## InNaS2 (#140)
ML-r2SCAN+rVV10, quasi-harmonic to first order results
αV/3 at 300 K (r2SCAN): 30 ppm/K

## NpSc2Al10V4Ru2 (Cmmm)
ML-PBEsol results
intrinsic resistivity at 300 K: 81 micro-ohm cm

## HfCuP (Pnma), (100) surface
an ML model of the study of adsorption in HSE06 (starting from r2SCAN's structures) results
adsorption energy E_ads of O at the HSE06 level: -1.7 eV

## amorphous Si80B20 oxynitride with 48% N
ML-r2SCAN+rVV10 results
remark: a learned potential made the glass
formation energy per atom: -1.9 eV per atom